Crystal  Symmetry  Theory  Atomic volume [Å^3/atom]
Sr2Pd3Ge9  C222  ML-r2SCAN  20.0
LaIr2BP  No. 139  ML-r2SCAN  16.4
GaSb2Zn3  No. 123  ML-r2SCAN  21.7
Cu16FeZr7C32  No. 1  ML-r2SCAN  10.9
Ba2AuZr4Sn3  No. 115  ML-r2SCAN  28.1
Ca8Se7S  F-43m  ML-r2SCAN+rVV10  33.0
Sr4Sb2O  No. 11  ML-r2SCAN+rVV10  32.6
Ba2AuIr4Sn3  P-4m2  ML-r2SCAN  22.6
CaVC2  Cc  ML-r2SCAN  13.5
Sc5Bi4S  No. 71  ML-r2SCAN  25.5
V2Au9Sn  No. 123  ML-r2SCAN  17.7
Mg2Ag3H7S3  No. 2  ML-r2SCAN+rVV10  14.2
Fe2Zn3Sb4  No. 12  ML-r2SCAN+rVV10  20.6
thallium(I) telluride  No. 157  ML-HSE06+D3  32.4
Tc4PdCuCs2  No. 166  ML-r2SCAN  26.6
BaIr2Ga2  No. 8  ML-r2SCAN  21.2
Zr3Zn7Pd2  Pbcn  ML-r2SCAN  16.3
GdPtNi  No. 62  ML-r2SCAN  18.0
Ba5GeN2  No. 59  ML-r2SCAN+rVV10  31.1
KCaMnBr5  C2/c  ML-r2SCAN+U+rVV10  34.1
Sc4Mo6S3NO18  No. 1  ML-r2SCAN  13.5
Ta6Nb5Ga4Co15  P4/mmm  ML-r2SCAN  13.7
YMnSn  No. 74  ML-r2SCAN  22.8
MgZn4H3  P-3m1  ML-r2SCAN  11.8
C14H15PO3  No. 4  ML-r2SCAN+rVV10  9.37
Te3CoBi  P21/m  ML-r2SCAN  28.1
Tb2PaAs3H18  No. 226  ML-r2SCAN  12.6
In31SbO48  R3  ML-r2SCAN  12.7
Bi2PtSc  No. 160  ML-r2SCAN+rVV10  25.7
Hf2SnO2  No. 2  ML-r2SCAN  16.7
Ag2FeSe3S  No. 11  ML-r2SCAN+rVV10  21.1
Rh4Ta3B  No. 123  ML-r2SCAN  14.3